Estimated by a model fitted to DFT

surrogate r²SCAN+rVV10 predicts that RuAl(110) on B2O3(01−11) (trigonal boria structure) (remark: this method failed a lab check: a work of adhesion's change between two substrates) has a W$_{sep}$ of 0.6 J m⁻².

surrogate r²SCAN+rVV10 gives the pentamolybdenum trisilicide (100)/YbPd(110) interface a W$_{sep}$ of 2.8 J m⁻².

surrogate r²SCAN+rVV10 gives the ruthenium aluminide (100)/antimony selenide (100) interface (remark: this method failed a lab check: work of separation) a W$_{sep}$ of 3 J m⁻².

surrogate r²SCAN+rVV10 gives the FeNi$_3$(110)/Ni$_3$Ge(110) interface a W$_{sep}$ of 5.7 J m⁻².

surrogate r²SCAN+rVV10 gives scandium(0001)/molybdenum mononitride (10$\bar{1}$1) (δ-MoN structure) (remark: this method has passed no lab check, and failed one on pairs that react) a W$_{sep}$ of 4.1 J m⁻².

surrogate r²SCAN+rVV10 gives vanadium(110)/palladium monosilicide (111) (MnP structure) (remark: this method has passed no lab check, and failed one on pairs that react) a W$_{sep}$ of 4.1 J m⁻².

surrogate r²SCAN+rVV10 gives the Ru$_5$Si$_3$(110)/lead telluride (110) interface (remark: this method failed a lab check: work of separation) a W$_{sep}$ of 1.9 J m⁻².

surrogate r²SCAN+rVV10 predicts that the TaNi$_2$(112)/tungsten diselenide (0001) interface (remark: this method failed a lab check: work of separation) has a W$_{sep}$ of 1.2 J m⁻².

surrogate r²SCAN+rVV10 predicts that the TiW(110) [bcc (110)]/HfSiS(001) interface has a W$_{sep}$ of 2.5 J m⁻².

surrogate r²SCAN+rVV10 predicts that Fm-3m Pd(110) on P6/mmm LaCu2(0001) has a W$_{sep}$ of 4.2 J m⁻².

surrogate r²SCAN+rVV10 predicts that P63/mmc Os(0001) on I4/mmm Bi2O2Te(112) (remark: this method failed a lab check: work of separation) has a W$_{sep}$ of 1.9 J m⁻².

surrogate r²SCAN+rVV10 gives P63/mmc NiAs(10-10) on R-3c AlF3(10-14) (remark: this method failed a lab check: work of separation) a W$_{sep}$ of 0.2 J m⁻².